Neural-network predictions for possibly hypothetical materials (not first-principles results).

| crystal | space group | functional | E$_{vac}$ − E$_F$ [eV] |
|---|---|---|---|
| (001)-oriented Li7 Mg5 surface | C2/m, No. 12 | ML-r2SCAN+rVV10 | 3.27 |